{"compound": "Pmn21 Ag3PSe4(110) on P42/nmc ZrO2(101)", "method": "ML-r2SCAN+rVV10 with HSE06 band edges", "valence offset (film less substrate) [eV]": 2.64}
{"compound": "K2ZnSiTe4", "space_group": "I-42m", "system": "V(Te)⁰, μ_Te at the Te-rich limit", "method": "ML-r2SCAN+rVV10", "defect formation energy [eV]": 1.98}